Properties predicted by machine learning for real and hypothetical materials (not calculations).

trigonal Co2Sn2TeMoO12 (space group P-31c, trigonal) by ML-r2SCAN+U (remark: without LO-TO splitting) → highest zone-center phonon 789 cm⁻¹
Zr3Ir on SiGe(001) by ML-r²SCAN → interface energy -0.43 J/m²